Approximate values from a learned model

According to ML-r²SCAN, the (010) surface of WS3 (P21/c) has a surface energy of 0.08 J/m².
According to ML-r²SCAN+rVV10, the (100) face of cubic LiIn₄GeBi₃ (No. 215) has a surface energy of 0.56 J/m².
According to ML-r²SCAN+rVV10, the (001) face of monoclinic Zn₃Te₂S (No. 4) has a surface energy of 0.44 J/m².
At the ML-r²SCAN+rVV10 level, the (010) surface of BiSb3O4Br4 (Amm2) shows a surface energy of 0.36 J/m².
At the ML-r²SCAN level, the (0001) face of rhombohedral YPd₂Si₆O (No. 166) shows a surface energy of 1.08 J/m².
At the ML-r²SCAN level, the (011̄5) face of rhombohedral Ti₇N₆ (No. 148) shows a surface energy of 2.05 J/m².
At the ML-r²SCAN+rVV10 level, the (101̄4) face of rhombohedral MgHfO₃ (No. 148) shows a surface energy of 1.45 J/m².
According to ML-r²SCAN, the (100) surface of Ba2Y2CoTi3O12 (P1) has a surface energy of 1.16 J/m².
At the ML-r²SCAN level, the (010) face of monoclinic Sb₃S₄H (No. 9) shows a surface energy of 0.18 J/m².
According to ML-r²SCAN, the (103) face of tetragonal Pd₂AuAl (No. 123) has a surface energy of 1.45 J/m².
According to ML-r²SCAN, the (120) face of tetragonal LiFe₄B₄ (No. 86) has a surface energy of 2.08 J/m².
According to ML-r²SCAN+rVV10, the (101̄) face of triclinic TiTeCSO₈F₄ (No. 2) has a surface energy of 0.22 J/m².